Ga3Pd4CrSr2 (#115); ML-DFT-r2SCAN; maximum ρλ over the transport axes 44 ×10⁻¹⁶ Ω m²
Cu2BaSb2 (#139); ML-DFT-r2SCAN; maximum ρλ over the transport axes 42 ×10⁻¹⁶ Ω m²
ScYSi3 (#10); ML-DFT-r2SCAN; maximum ρλ over the transport axes 35 ×10⁻¹⁶ Ω m²
Hf3PdPt2In2Sc (Amm2); ML-DFT-r2SCAN; maximum ρλ over the transport axes 199 ×10⁻¹⁶ Ω m²
SrNi2In3 (Cmcm); ML-DFT-r2SCAN; maximum ρλ over the transport axes 23 ×10⁻¹⁶ Ω m²
Fe2Sn2V (#63); ML-DFT-r2SCAN; maximum ρλ over the transport axes 46 ×10⁻¹⁶ Ω m²
Cu2B8Te14As3S (P-62m); ML-DFT-r2SCAN; maximum ρλ over the transport axes 285 ×10⁻¹⁶ Ω m²
FeCoAs (P-62m); ML-DFT-r2SCAN; maximum ρλ over the transport axes 54 ×10⁻¹⁶ Ω m²
CuSbNTe (#166); ML-r²SCAN+rVV10; maximum ρλ over the transport axes 172 ×10⁻¹⁶ Ω m²
Ca24V14Sb15Se24S3 (R-3m); ML-r²SCAN+rVV10; maximum ρλ over the transport axes 493 ×10⁻¹⁶ Ω m²
Ag5As (#189); ML-DFT-r2SCAN; maximum ρλ over the transport axes 17 ×10⁻¹⁶ Ω m²
GaZnLa4 (#123); ML-r²SCAN+rVV10; maximum ρλ over the transport axes 55 ×10⁻¹⁶ Ω m²
AgTi3C (#62); ML-r²SCAN+rVV10; maximum ρλ over the transport axes 37 ×10⁻¹⁶ Ω m²
Al2InHf9 (#123); ML-DFT-r2SCAN; maximum ρλ over the transport axes 18 ×10⁻¹⁶ Ω m²
Zn5Rh3 (#139); ML-DFT-r2SCAN; maximum ρλ over the transport axes 19 ×10⁻¹⁶ Ω m²
Cu8Ir3Y3 (#71); ML-DFT-r2SCAN; maximum ρλ over the transport axes 29 ×10⁻¹⁶ Ω m²
V4Zn2Cr3 (P-3m1); ML-DFT-r2SCAN; maximum ρλ over the transport axes 45 ×10⁻¹⁶ Ω m²
Sc3LaSi3 (#63); ML-DFT-r2SCAN; maximum ρλ over the transport axes 43 ×10⁻¹⁶ Ω m²
CaNi5Si2 (Immm); ML-DFT-r2SCAN; maximum ρλ over the transport axes 20 ×10⁻¹⁶ Ω m²
Ga2In2Ca3 (#12); ML-DFT-r2SCAN; maximum ρλ over the transport axes 86 ×10⁻¹⁶ Ω m²
Y3NbZn42Au5 (Amm2); ML-DFT-r2SCAN; maximum ρλ over the transport axes 30 ×10⁻¹⁶ Ω m²
CuZn2LaGe (#129); ML-DFT-r2SCAN; maximum ρλ over the transport axes 22 ×10⁻¹⁶ Ω m²
La12Mg10PdPt (Immm); ML-DFT-r2SCAN; maximum ρλ over the transport axes 36 ×10⁻¹⁶ Ω m²
RuYBN (#129); ML-DFT-r2SCAN; maximum ρλ over the transport axes 74 ×10⁻¹⁶ Ω m²